ML estimates for real and hypothetical materials.

We ran ML-r2SCAN with HSE06 band edges on a Ni3Ge/CdZnTe2 (001) Schottky contact (remark: this method failed a lab check) and found that its Schottky barrier height for electrons is 0.75 eV.
We ran ML-r2SCAN+rVV10 on WSe2 (0001) [P63/mmc] with an AlInAs2 (100) [P-4m2] [zincblende (110)] overlayer (remark: this method failed a lab check) and found that its interface separation energy is 0.25 J/m2.
We ran ML-r²SCAN on tetragonal ReGe [P4/mbm] and found that its average linear thermal expansivity at T = 300 K is 7.9 ppm/°C.
We ran ML-r²SCAN on monoclinic K3Ca4Bi2B9O22 [P21] and found that its predicted E_gap is 4.12 eV.
When non-crystalline S61Zn24Te15 is calculated with ML-r²SCAN (remark: a learned potential made the glass), the static dielectric constant ε0 is 12.7.
We ran ML-r2SCAN+rVV10 with HSE06 band edges on the LaPO4 (001)/V (110) interface and found that its Schottky barrier height for electrons is 2.57 eV.
We ran ML-r2SCAN+rVV10 on triclinic Rb2CuAuI6 [P-1] and found that its conduction-band effective mass is 0.37 m_0.
We ran ML-HSE06 on trigonal K3LiZn2F9 [P-3m1] and found that its predicted E_gap is 0.00 eV.
We ran ML-r²SCAN on K2Sr3Br8 [C2] and found that its conduction-band effective mass is 0.41 m_0.
We ran ML-r²SCAN on the (001) surface of Pt3Ge2Se2 [C2/m] and found that its r²SCAN adsorption energy of OOH is 3.80 eV.
When monoclinic Ca2YWO6 [C2/m] is calculated with ML-r2SCAN+U, the conduction-band effective mass is 1.12 m_0.
When a Cr3Ge/ZnTe (110) Schottky contact is calculated with ML-r2SCAN with HSE06 band edges (remark: this method failed a lab check), the Schottky barrier height for electrons is 1.14 eV.
We ran ML-r²SCAN on amorphous Al66Ge27Sn7 oxide (remark: a learned potential made the glass) and found that its static dielectric constant ε0 is 9.2.
We ran ML-r2SCAN+rVV10 on monolayer PbI2 on PdBi2 and found that its rigid work of separation is 0.22 J/m2.
When the (111) face of triclinic Ba13Ru2 [P-1] is calculated with ML-r²SCAN, the work function is 2.25 eV.
We ran ML-HSE06 on trigonal MnV6Cu2Sn3O24 [P-31c] and found that its electronic contribution to the dielectric constant is 4.24.